Estimates from a network trained on simulations for possibly hypothetical materials

1. (001)-oriented Pd4Mg3Ti surface (I4/mmm): ML-r2SCAN meta-GGA specific surface energy 1.4 J/m^2